# Output of a DFT surrogate for real and hypothetical materials

BL TaNiTe3 | ML-r²SCAN+rVV10 (remark: this method failed a lab check) | work of separation: 0.35 J m⁻²
BL MoMnCl5 | ML-r²SCAN+rVV10 (remark: this method failed a lab check) | work of separation: 0.21 J m⁻²
BL CrOCl | ML-r²SCAN+rVV10 (remark: this method failed a lab check) | work of separation: 0.24 J m⁻²
bilayer In2TeI2 | ML-r²SCAN+rVV10 (remark: this method failed a lab check) | work of separation: 0.19 J m⁻²
BL Sb4Te3Se3 | ML-r²SCAN+rVV10 (remark: this method failed a lab check) | work of separation: 0.31 J m⁻²
BL Ta2Te | ML-r²SCAN+rVV10 (remark: this method failed a lab check) | work of separation: 0.52 J m⁻²
BL Sr(OH)2 | ML-r²SCAN+rVV10 (remark: this method failed a lab check) | work of separation: 0.48 J m⁻²
BL Ta2NiS6 | ML-r²SCAN+rVV10 (remark: this method failed a lab check) | work of separation: 0.33 J m⁻²